Approximate values from a learned model for possibly hypothetical materials.

Within ML-r²SCAN, Hf4O2Pt (R-3m) is found to have an avg. Im ε_inter for λ from 800 to 2500 nm of 33.

Within ML-r²SCAN, Si2CuZn (Cmm2) is found to have a D(EF) of 0.19 per eV per atom.